Machine-learning estimates, not calculations

Formula & Theory & Remark & Interface separation energy [J/m^2] \\
\hline
Ce(111) bonded to α-cristobalite-type SiO2(101) & estimated r²SCAN+rVV10 & this method failed a lab check: a work of adhesion's change between two substrates & 0.6 \\